Estimates for ideal, clean interfaces

compound; method; remark; W_sep [J m⁻²]
Pb(001) on YOF(0001) (rhombohedral oxyfluoride structure); surrogate r2SCAN+rVV10; this method failed a lab check: a work of adhesion's change between two substrates; 0.3
Pm-3m ScRh3(100) on Fm-3m Ir(110); surrogate r2SCAN+rVV10; -; 5
R-3m As(0001) on Fm-3m Co2FeAl(110); surrogate r2SCAN+rVV10; -; 1.6
α-Th(100) deposited on orthorhombic Y3TaO7(100); surrogate r2SCAN+rVV10; this method failed a lab check: work of separation; 1.4
B2 YAg(100) deposited on tetragonal ZnGa2S4(100); surrogate r2SCAN+rVV10; this method failed a lab check: work of separation; 2.9
orthorhombic CsCuO(110) deposited on tetragonal YPO4(100); surrogate r2SCAN+rVV10; -; 0.3
cubic SrTl(110) deposited on hexagonal BN(0001); surrogate r2SCAN+rVV10; this method failed a lab check: work of separation; 0.4
fluorite-type DyH2(110) deposited on orthorhombic VB(010); surrogate r2SCAN+rVV10; -; 2.7